Rough figures, taken from calculations and perturbed at random.

Applied to the (C_O–Ti_Zr) defect complex in monoclinic ZrO2 (P2_1/c, monoclinic), approximate HSE06 gives the metastable (+5/+4) transition level below the conduction band as about 3.00 eV.
For the metastable (−3/−4) transition level below the conduction band of the (Mg_Hf–W_Hf) defect complex in ordered Hf0.5Zr0.5O2 (Pc, monoclinic, an ordered alloy), approximate HSE06 yields -0.1 eV.
Estimated metastable (−1/−2) double acceptor level below the conduction band for the (N_O–H_i) defect complex in cubic Sc2O3 (approximate HSE06): about 2.18 eV.
[approximate HSE06] The metastable (+3/+2) triple donor level below the conduction band for the (Al_Ga–C_O) defect complex in monoclinic Ga2O3 (remark: Al_Ga–C_O(+2) has rearranged away from the named sites; the host may rearrange around Al_Ga–C_O(+2)) is about 1.78 eV.
The value we adopt for the approximate HSE06 metastable (+3/+2) triple donor level below the conduction band of P on N's site next to interstitial N in wurtzite GaN (P63mc) (remark: P_N–N_i(+3) has rearranged away from the named sites) is 1.24 eV.
Evaluating the metastable (0/−1) acceptor level below the conduction band for the (La_Hf–Y_Hf) defect complex in ordered Hf0.5Zr0.5O2 (Pc, monoclinic, an ordered alloy) with approximate HSE06 gives about 4.3 eV.
For the metastable (+6/+5) transition level below the conduction band of the (N_O–Vac_O) defect complex in Ga1 In1 O4 Zn1 (P2/m, monoclinic, an ordered alloy) (remark: N_O–v_O(+6) may not be converged), approximate HSE06 yields 2.33 eV.
The approximate HSE06 result for the metastable (−1/−2) double acceptor level below the conduction band of the (Al_Zr–Mg_Hf) defect complex in ordered Hf0.5Zr0.5O2 (Pc, monoclinic, an ordered alloy) (remark: the host may rearrange around Al_Zr–Mg_Hf(-1); Al_Zr–Mg_Hf can rearrange into a lower defect) is 3.76 eV.
Approximate HSE06 predicts the metastable (+2/+1) double donor level below the conduction band for the (Si_La–H_i) defect complex in hexagonal La2O3 to be about 0.54 eV.
The metastable (+2/+1) double donor level below the conduction band obtained with approximate HSE06 for the (C_O–Ta_Hf) defect complex in polar orthorhombic HfO2 (Pca2_1, orthorhombic) is about 3.6 eV.
The metastable (+3/+2) triple donor level below the conduction band that approximate HSE06 assigns to the (Hf_Y–N_O) defect complex in cubic Y2O3 (Ia-3, cubic) is about 4.41 eV.
Q: What is the approximate HSE06 metastable donor ionization energy (+1/0) for the (Ta_Hf–H_i) defect complex in ordered Hf0.5Zr0.5O2 (Pc, monoclinic, an ordered alloy)? A: about 2.23 eV.
Property: metastable (−1/−2) double acceptor level below the conduction band; system: a vacancy of O next to a vacancy of Zr in ZrSiO4 (I41/amd); approximate HSE06 value: about 4.6 eV.
The table lists the approximate HSE06 metastable (0/−1) acceptor level below the conduction band for the (Ge_Y–Ge_Y) defect complex in cubic Y2O3 (Ia-3, cubic) as 0.45 eV.
